H solute in Al at 750 K was studied in ML-DFT (r2SCAN), where its free energy of segregation to grain boundaries equals -0.18 eV.

Tl solute in Al at 800 K was studied in ML-DFT (r2SCAN), where its free energy of segregation to grain boundaries equals -0.74 eV.

Within ML-DFT (r2SCAN), Zr solute in Ag at 600 K is found to have a free energy of segregation to grain boundaries of -0.14 eV.

Hg solute in Pt at 600 K was studied in ML-DFT (r2SCAN), where its free energy of segregation to grain boundaries equals -0.34 eV.

Within ML-DFT (r2SCAN), Se in Al at 700 K is found to have a free energy of segregation to grain boundaries of -0.88 eV.

Ge solute in W at 700 K was studied in ML-DFT (r2SCAN), where its free energy of segregation to grain boundaries equals -1.50 eV.

Ga solute in Pt at 450 K was studied in ML-DFT (r2SCAN), where its free energy of segregation to grain boundaries equals -0.12 eV.

Ga solute in Co at 550 K was studied in ML-DFT (r2SCAN), where its free energy of segregation to grain boundaries equals -0.20 eV.

Within ML-DFT (r2SCAN), Sr solute in Ag at 900 K is found to have a free energy of segregation to grain boundaries of -0.83 eV.

Within ML-DFT (r2SCAN), C in Al at 900 K is found to have a free energy of segregation to grain boundaries of -0.45 eV.

Os solute in Pt at 600 K was studied in ML-DFT (r2SCAN), where its free energy of segregation to grain boundaries equals 0.01 eV.

O in Ni at 500 K was studied in ML-DFT (r2SCAN), where its free energy of segregation to grain boundaries equals -1.32 eV.

Zr solute in Rh at 400 K was studied in ML-DFT (r2SCAN), where its free energy of segregation to grain boundaries equals -0.61 eV.

Within ML-DFT (r2SCAN), In solute in Ag at 450 K is found to have a free energy of segregation to grain boundaries of -0.14 eV.

Ga solute in Co at 450 K was studied in ML-DFT (r2SCAN), where its free energy of segregation to grain boundaries equals -0.20 eV.

Mn in Rh at 450 K was studied in ML-DFT (r2SCAN), where its free energy of segregation to grain boundaries equals -0.14 eV.

Zn solute in Ta at 900 K was studied in ML-DFT (r2SCAN), where its free energy of segregation to grain boundaries equals -0.80 eV.

Te solute in Co at 600 K was studied in ML-DFT (r2SCAN), where its free energy of segregation to grain boundaries equals -0.85 eV.

Zr solute in Ta at 900 K was studied in ML-DFT (r2SCAN), where its free energy of segregation to grain boundaries equals -0.51 eV.

Hg in Al at 650 K was studied in ML-DFT (r2SCAN), where its free energy of segregation to grain boundaries equals -0.43 eV.

Bi solute in W at 650 K was studied in ML-DFT (r2SCAN), where its free energy of segregation to grain boundaries equals -2.33 eV.

Within ML-DFT (r2SCAN), Bi solute in Ru at 500 K is found to have a free energy of segregation to grain boundaries of -1.06 eV.

S in Au at 500 K was studied in ML-DFT (r2SCAN), where its free energy of segregation to grain boundaries equals -0.69 eV.

Within ML-DFT (r2SCAN), Ge solute in Cu at 600 K is found to have a free energy of segregation to grain boundaries of -0.39 eV.